# Machine-learning estimates for known or invented materials

junction between In0.25Al0.1875Ga0.5625As and In0.5Ga0.5P, pseudomorphic on Ge(110) by ML-HSE06 + SOC (remark: this method failed a lab check) → conduction band offset ΔEc (positive if lower in In0.25Al0.1875Ga0.5625As) 0.15 eV
junction between Si0.5625Ge0.40625Sn0.03125 and Si0.625Ge0.375, pseudomorphic on InP(110) by ML-HSE06 + SOC (remark: this method failed a lab check) → conduction band offset ΔEc (positive if lower in Si0.5625Ge0.40625Sn0.03125) -0.02 eV
junction between GaP0.375Sb0.625 and Al0.25Ga0.75As0.1875P0.5625Sb0.25, pseudomorphic on In0.125Al0.875Sb(001) by ML-HSE06 + SOC (remark: this method failed a lab check) → conduction band offset ΔEc (positive if lower in GaP0.375Sb0.625) -0.03 eV
junction between Zn0.5Cd0.5S and Si, pseudomorphic on GaAs(110) by ML-HSE06 + SOC (remark: this method failed a lab check) → conduction band offset ΔEc (positive if lower in Zn0.5Cd0.5S) 0.06 eV
In0.5625Al0.0625Ga0.375As/Al0.75Ga0.25As0.375P0.625 on InP(001) by ML-HSE06 + SOC (remark: this method failed a lab check) → conduction band offset ΔEc (positive if lower in In0.5625Al0.0625Ga0.375As) 0.42 eV
AlAs0.25Sb0.75/In0.625Al0.1875Ga0.1875As0.5Sb0.5 on GaAs0.75Sb0.25(001) by ML-HSE06 + SOC (remark: this method failed a lab check) → conduction band offset ΔEc (positive if lower in AlAs0.25Sb0.75) -0.24 eV
junction between Si and Si0.75Ge0.25, pseudomorphic on GaAs(001) by ML-HSE06 + SOC (remark: this method failed a lab check) → conduction band offset ΔEc (positive if lower in Si) 0.19 eV
junction between AlAs0.5Sb0.5 and In0.5Al0.5As0.75Sb0.25, pseudomorphic on InP(001) by ML-HSE06 + SOC (remark: this method failed a lab check) → conduction band offset ΔEc (positive if lower in AlAs0.5Sb0.5) -0.32 eV
junction between In0.4375Al0.5625As and AlAs0.75Sb0.25, pseudomorphic on InP(001) by ML-HSE06 + SOC (remark: this method failed a lab check) → conduction band offset ΔEc (positive if lower in In0.4375Al0.5625As) 0.11 eV
GaP/In0.4375Ga0.5625As on GaAs(001) by ML-HSE06 + SOC (remark: this method failed a lab check) → conduction band offset ΔEc (positive if lower in GaP) -0.37 eV
AlAs0.25P0.75/GaAs on GaAs0.1875P0.8125(001) by ML-HSE06 + SOC (remark: this method failed a lab check) → conduction band offset ΔEc (positive if lower in AlAs0.25P0.75) 0.49 eV
junction between GaAs and In0.375Al0.625As0.5Sb0.5, pseudomorphic on GaAs(110) by ML-HSE06 + SOC (remark: this method failed a lab check) → conduction band offset ΔEc (positive if lower in GaAs) -0.04 eV
junction between Ge and AlAs0.4375P0.4375Sb0.125, pseudomorphic on GaAs(110) by ML-HSE06 + SOC (remark: this method failed a lab check) → conduction band offset ΔEc (positive if lower in Ge) -0.13 eV
junction between In0.75Ga0.25As and Al0.125Ga0.875As0.1875Sb0.8125, pseudomorphic on InP(001) by ML-HSE06 + SOC (remark: this method failed a lab check) → conduction band offset ΔEc (positive if lower in In0.75Ga0.25As) 0.92 eV
Si0.28125Ge0.71875/GaAs0.5P0.5 on Si0.25Ge0.75(001) by ML-HSE06 + SOC (remark: this method failed a lab check) → conduction band offset ΔEc (positive if lower in Si0.28125Ge0.71875) 0.22 eV
junction between Al0.5625Ga0.4375P and Al0.375Ga0.625As, pseudomorphic on GaAs(001) by ML-HSE06 + SOC (remark: this method failed a lab check) → conduction band offset ΔEc (positive if lower in Al0.5625Ga0.4375P) 0.44 eV